Neural-network predictions for materials that may not exist (not first-principles results).

β-AlGa0.75In0.25O3/β-AlGaO3 heterojunction on β-Al0.5Ga1.5O3(001) by an ML model of a dielectric-dependent hybrid + spin-orbit coupling (remark: this method failed a lab check) -> conduction band step from β-AlIn0.25Ga0.75O3 to β-AlGaO3 0.4 eV
FeAl on a Si(001) substrate by ML-r2SCAN -> interface energy 0.9 J/m²
SrErHf3CrCd4Rh2 (P1, triclinic) by ML-r2SCAN -> enthalpy of formation -0.4 eV/atom
β-Al0.5In0.25Ga1.25O3/β-Ga1.5Al0.5O3 heterojunction on β-Al0.25Ga1.75O3(−201) by an ML model of a dielectric-dependent hybrid + spin-orbit coupling (remark: this method failed a lab check) -> valence band step from β-Al0.5Ga1.5O3 to β-Al0.5In0.25Ga1.25O3 0.2 eV
Zr7B3 (0001) surface (R-3m, rhombohedral) by ML-PBEsol -> E_vac − EF 4.1 eV
ErGaTe2 (100) surface (Cmcm, orthorhombic) by ML-r2SCAN+rVV10 -> surface formation energy 0.6 J/m²
ordered Cs0.5Na1.5Mn3O7 (P-31m, trigonal) by ML-r2SCAN+U and HSE06 -> optical permittivity ε_opt 4.3
RuAl(110) on C-ended Ti3AlC(001) (antiperovskite structure) by ML-r2SCAN+rVV10 (remark: this method failed a lab check) -> interfacial work of separation 4.1 J/m²
crystalline Sb3Mo on amorphous ZrO2 with 4.5 O/nm² between them by ML-r2SCAN (remark: a learned potential made the glass; this method failed a lab check) -> effective metal work function 4.8 eV
BaSrAs2PdRh (110) surface (Cmcm, orthorhombic) by ML-r2SCAN+rVV10 -> E_vac − EF 3.1 eV
AlIn4Fe3P8 (C2/c, monoclinic) by ML-r2SCAN+rVV10 -> average LTC at room temperature excluding isotope scattering, from r2SCAN Boltzmann transport calculations 11 W/mK
C13H14Cl2N4OPd (P2/c, monoclinic) by ML-r2SCAN+rVV10 -> hole effective mass 10 m0